A fitted model's guesses for materials that may not exist (not simulated directly)

According to ML-DFT (r2SCAN), Ho(SeO₃)F (001) (space group P2₁/c, #14) (remark: 4f levels left out) has a valence band maximum below the vacuum level of 6.90 eV.

According to ML-DFT (r2SCAN), BaAs₃O₄SeI (001) (space group P4/nmm, #129) has a valence band maximum below the vacuum level of 5.79 eV.

At the ML-DFT (r2SCAN) level, TaNO (100) (space group P2₁3, #198) shows a valence band maximum below the vacuum level of 6.42 eV.

At the ML-DFT (r2SCAN) level, BaSrCeHfO₆ (1-12) (space group P-1, #2) shows a valence band maximum below the vacuum level of 5.51 eV.

At the ML-r²SCAN+rVV10 level, the (102) surface of AgMg2AlSe4 (space group I-42m) shows a valence band maximum below the vacuum level of 5.88 eV.

At the ML-r²SCAN+rVV10 level, Zn₃(MgO₄)₂·4H₂O (100) (space group P-1, #2) shows a valence band maximum below the vacuum level of 5.64 eV.

At the ML-r²SCAN+rVV10 level, Cu₂SiSe₃ (011) (space group Cmc2₁, #36) shows a valence band maximum below the vacuum level of 5.16 eV.

At the ML-r²SCAN+U+rVV10 level, the (221) surface of Na2Mg3Zn5O10 (space group P-1) shows a valence band maximum below the vacuum level of 4.95 eV.

According to ML-r²SCAN+rVV10, the (100) surface of Ca8Te7Se (space group F-43m) has a valence band maximum below the vacuum level of 5.39 eV.

At the ML-DFT (r2SCAN) level, Ga₁₀SiSn₂O₁₆ (001) (space group Amm2, #38) shows a valence band maximum below the vacuum level of 5.90 eV.

At the ML-DFT (r2SCAN) level, the (001) surface of K12Ta6Sn2S35 (space group P21) shows a valence band maximum below the vacuum level of 4.73 eV.

At the ML-DFT (r2SCAN) level, BaRaH₄ (001) (space group P4/nmm, #129) shows a valence band maximum below the vacuum level of 3.94 eV.

At the ML-DFT (r2SCAN) level, the (111) surface of Rb9V3Co7O19 (space group C222) shows a valence band maximum below the vacuum level of 2.74 eV.

At the ML-r²SCAN+U level, manganese tungsten oxide (001) (space group P-1, #2) shows a valence band maximum below the vacuum level of 6.23 eV.

At the ML-r²SCAN+rVV10 level, KSn₂Br₅ (10-1) (space group C2, #5) shows a valence band maximum below the vacuum level of 6.07 eV.

At the ML-DFT (r2SCAN) level, the (100) surface of Na3P (space group Fm-3m) shows a valence band maximum below the vacuum level of 2.31 eV.

At the ML-r²SCAN+U+rVV10 level, CdMnSiO₄ (110) (space group P4₁22, #91) shows a valence band maximum below the vacuum level of 4.72 eV.

At the ML-DFT (r2SCAN) level, NaGaAs (100) (space group C2/m, #12) shows a valence band maximum below the vacuum level of 2.79 eV.

According to ML-DFT (r2SCAN), CdAg₂SnP₂S₉ (010) (space group Pmn2₁, #31) has a valence band maximum below the vacuum level of 6.04 eV.

At the ML-DFT (r2SCAN) level, the (01-1) surface of Na5TbMo4O16 (space group P1) (remark: 4f levels left out) shows a valence band maximum below the vacuum level of 6.83 eV.

At the ML-DFT (r2SCAN) level, tetragonal erbium(III) phosphate (100) (remark: 4f levels left out) shows a valence band maximum below the vacuum level of 7.67 eV.

According to ML-r²SCAN+rVV10, CaYAuTe₃ (011) (space group Cmcm, #63) has a valence band maximum below the vacuum level of 5.05 eV.

At the ML-DFT (r2SCAN) level, ferric antimonate (010) (space group P2/c, #13) shows a valence band maximum below the vacuum level of 7.15 eV.

According to ML-r²SCAN+rVV10, the (0001) surface of Ba2SSe (space group R-3m) has a valence band maximum below the vacuum level of 5.08 eV.

According to ML-DFT (r2SCAN), Mg₆PbO₈ (100) (space group P4₃32, #212) has a valence band maximum below the vacuum level of 5.57 eV.

According to ML-DFT (r2SCAN), the (010) surface of VO₂(IO₃) (space group Pc, #7) has a valence band maximum below the vacuum level of 8.11 eV.

According to ML-DFT (r2SCAN), the (110) surface of Na4GeTe4 (space group P-421c) has a valence band maximum below the vacuum level of 4.56 eV.

At the ML-DFT (r2SCAN) level, SrPoO₃ (01-12) (space group R-3, #148) shows a valence band maximum below the vacuum level of 4.41 eV.

At the ML-DFT (r2SCAN) level, the (310) surface of CsCuP2S6 (space group I4/mcm) shows a valence band maximum below the vacuum level of 5.13 eV.

According to ML-DFT (r2SCAN), the (101) surface of Li2SrTiS4 (space group I-42m) has a valence band maximum below the vacuum level of 5.40 eV.

According to ML-DFT (r2SCAN), CuScSe₂ (203) (space group P2/m, #10) has a valence band maximum below the vacuum level of 5.12 eV.

According to ML-DFT (r2SCAN), the (0001) surface of CaZrGe3O9 (space group R-3) has a valence band maximum below the vacuum level of 4.81 eV.